| formula | symmetry | case | functional | remark | result |
|---|---|---|---|---|---|
| PdBe35O36 | Cm, #8 | Cl incorporated on the O sublattice (ClO) | ML-HSE06 hybrid DFT | further charges may be stable | ε(1+/0) − E_v 2.61 eV |
| Rb4CrTePdO8 | Cc, #9 | - | ML-r2SCAN meta-GGA | - | m_e* 15.4 mₑ |